Machine-learning estimates, not calculations

ferroelectric orthorhombic HfO2, nearest-neighbor Lu_Hf–In_Hf pair / ML-predicted HSE06 hybrid DFT (remark: shallow levels aren't counted) / transition level above valence band (+1/0) 0.44 eV